## rock salt-structured CaO(001) with a Sn(100) overlayer
ML-r2SCAN+rVV10 results
remark: this method failed a lab check
work of adhesion (capped at twice the metal surface energy): 0.59 J/m2

## Fe(110) on LaScO3(001) (orthorhombic perovskite structure)
ML-r2SCAN+rVV10 results
remark: this method failed a lab check
work of adhesion (capped at twice the metal surface energy): 1.83 J/m2

## δ-MoN-structured MoN(10−10) with a Cr(110) overlayer
ML-r2SCAN+rVV10 results
remark: this method failed a lab check
work of adhesion (capped at twice the metal surface energy): 3.72 J/m2

## rock salt-structured VN(110) with an Au(111) overlayer
ML-r2SCAN+rVV10 results
remark: this method failed a lab check
work of adhesion (capped at twice the metal surface energy): 2.11 J/m2

## monazite-structured LaPO₄(010) with an Ag(001) overlayer
ML-r2SCAN+rVV10 results
remark: this method failed a lab check
work of adhesion (capped at twice the metal surface energy): 0.52 J/m2

## ThH2-structured Pt₂Si(112) with a Cu(111) overlayer
ML-r2SCAN+rVV10 results
remark: this method failed a lab check
work of adhesion (capped at twice the metal surface energy): 3.20 J/m2

## B-ended rhombohedral MoB2-structured MoB₂(0001) with a Pd(111) overlayer
ML-r2SCAN+rVV10 results
remark: this method failed a lab check
work of adhesion (capped at twice the metal surface energy): 3.87 J/m2

## delafossite-structured PtCoO₂(11−20) with a Pb(001) overlayer
ML-r2SCAN+rVV10 results
remark: this method failed a lab check
work of adhesion (capped at twice the metal surface energy): 0.93 J/m2

## ilmenite-structured ZnTiO₃(0001) with a TiAl(101) overlayer
ML-r2SCAN+rVV10 results
remark: this method failed a lab check
work of adhesion (capped at twice the metal surface energy): 1.74 J/m2

## Au(001) on Y2Si2O7(111) (thortveitite structure)
ML-r2SCAN+rVV10 results
remark: this method failed a lab check
work of adhesion (capped at twice the metal surface energy): 0.69 J/m2

## rutile-structured MgF₂(100) with a Cu(001) overlayer
ML-r2SCAN+rVV10 results
remark: this method failed a lab check
work of adhesion (capped at twice the metal surface energy): 0.390 J/m2

## Pb(111) on RuB2(210) (ruthenium diboride structure)
ML-r2SCAN+rVV10 results
remark: this method failed a lab check
work of adhesion (capped at twice the metal surface energy): 0.94 J/m2

## Os(0001) on ZnAl2O4(001) (spinel structure)
ML-r2SCAN+rVV10 results
remark: this method failed a lab check
work of adhesion (capped at twice the metal surface energy): 1.07 J/m2

## rutile-structured RuO₂(100) with a Pb(111) overlayer
ML-r2SCAN+rVV10 results
remark: this method failed a lab check
work of adhesion (capped at twice the metal surface energy): 0.93 J/m2

## fluorite-structured ThO₂(111) with a RuAl(110) overlayer
ML-r2SCAN+rVV10 results
remark: this method failed a lab check
work of adhesion (capped at twice the metal surface energy): 1.30 J/m2

## rock salt-structured TaC(001) with a Nb(110) overlayer
ML-r2SCAN+rVV10 results
remark: this method failed a lab check
work of adhesion (capped at twice the metal surface energy): 3.71 J/m2

## CuPd(110) on TaN(10−10) (tungsten carbide structure)
ML-r2SCAN+rVV10 results
remark: this method failed a lab check
work of adhesion (capped at twice the metal surface energy): 2.30 J/m2

## Ta(110) on Mg-ended KMgF3(001) (cubic perovskite structure)
ML-r2SCAN+rVV10 results
remark: this method failed a lab check
work of adhesion (capped at twice the metal surface energy): 0.63 J/m2

## ζ-Fe2N-structured W₂C(111) with a Mo(110) overlayer
ML-r2SCAN+rVV10 results
remark: this method failed a lab check
work of adhesion (capped at twice the metal surface energy): 4.54 J/m2

## V-ended 211 MAX-structured V₂AlC(0001) with a V(110) overlayer
ML-r2SCAN+rVV10 results
remark: this method failed a lab check
work of adhesion (capped at twice the metal surface energy): 5.5 J/m2

## rhenium diboride-structured ReB₂(11−20) with a Ni(001) overlayer
ML-r2SCAN+rVV10 results
remark: this method failed a lab check
work of adhesion (capped at twice the metal surface energy): 5.3 J/m2

## Tl(0001) on CoO-ended PtCoO2(01−11) (delafossite structure)
ML-r2SCAN+rVV10 results
remark: this method failed a lab check
work of adhesion (capped at twice the metal surface energy): 0.93 J/m2

## In₂O₃(01−12) (corundum type) with a Na(110) overlayer
ML-r2SCAN+rVV10 results
remark: this method failed a lab check
work of adhesion (capped at twice the metal surface energy): 0.59 J/m2

## B-type pentoxide-structured Nb₂O₅(110) with a Pt₃Sn(111) overlayer
ML-r2SCAN+rVV10 results
remark: this method failed a lab check
work of adhesion (capped at twice the metal surface energy): 0.95 J/m2

## ZrO2-ended cubic perovskite-structured BaZrO₃(001) with a Pt(111) overlayer
ML-r2SCAN+rVV10 results
remark: this method failed a lab check
work of adhesion (capped at twice the metal surface energy): 1.40 J/m2

## Al₂O₃(0001) (corundum type) with a Rh(111) overlayer
ML-r2SCAN+rVV10 results
remark: this method failed a lab check
work of adhesion (capped at twice the metal surface energy): 1.29 J/m2

## Si-ended X1 oxyorthosilicate-structured La₂SiO₅(010) with a Pt(001) overlayer
ML-r2SCAN+rVV10 results
remark: this method failed a lab check
work of adhesion (capped at twice the metal surface energy): 1.11 J/m2

## rutile-structured RuO₂(100) with an Ag(111) overlayer
ML-r2SCAN+rVV10 results
remark: this method failed a lab check
work of adhesion (capped at twice the metal surface energy): 1.24 J/m2

## Mo(110) on BaO-ended BaTiO3(001) (cubic perovskite structure)
ML-r2SCAN+rVV10 results
remark: this method failed a lab check
work of adhesion (capped at twice the metal surface energy): 0.80 J/m2

## MnP-structured PtSi(210) with a Pt(111) overlayer
ML-r2SCAN+rVV10 results
remark: this method failed a lab check
work of adhesion (capped at twice the metal surface energy): 3.57 J/m2

## rock salt-structured NbN(001) with a Pt(001) overlayer
ML-r2SCAN+rVV10 results
remark: this method failed a lab check
work of adhesion (capped at twice the metal surface energy): 3.59 J/m2

## berlinite-structured AlPO₄(10−12) with a Co(0001) overlayer
ML-r2SCAN+rVV10 results
remark: this method failed a lab check
work of adhesion (capped at twice the metal surface energy): 0.80 J/m2